Estimates, from a fitted model

# ML-estimated volume per atom [Å³]; ML-estimated θ_D [K]
RbFe4P3: 16.9 347
Fe4 O8 Zr1: 11.3 539
B7 Ni1 Tb3: 11.6 607
Ge2 Os1 Zr1: 16.4 336
Ce1 H2 Li1 Na1 O7 P2: 11.7 443
YAl0.85Ga0.15Ge: 20 372
H5 K1 O10 P2 Zn2: 10.8 396
Ca1 In3: 26 199